crystal & symmetry & method & result \\
\hline
ordered CaTe0.5S0.5 & P3m1 & ML-r2SCAN+rVV10 shifted to the HSE06 gap & maximum theoretical PV efficiency for a 0.5-micrometer-thick absorber (direct absorption only) 2.1 % \\
neodymium silver telluride (NdAgTe2) & P-42_1m & ML-r2SCAN+rVV10 and r2SCAN & frequency of the most intense IR-active phonon 118 cm-1 \\
rhodium silicide (Rh13Si2) & P-1 & ML-r²SCAN & C33 412 GPa \\
K3BaNp3H6F26 & C2/c & ML-r2SCAN+rVV10 & energy separation ΔE to the next valence band 0.000 eV \\
rhodium bismuth telluride (Rh3Bi2Te2) & C2/m & ML-r²SCAN & C13 49 GPa \\
strontium palladium platinum silicide (SrPdPtSi2) & I-4m2 & ML-r²SCAN & estimated fundamental gap including spin–orbit effects 0.00 eV \\
Ti-Cr-Rh-Zn compound TiCrRhZn & F-43m & ML-r²SCAN & mass density 7.86 g/cm^3 \\
CaMn(BiS3)2 & R-3 & ML-r2SCAN+U shifted to the HSE06 gap & Abbe coefficient 6.04 \\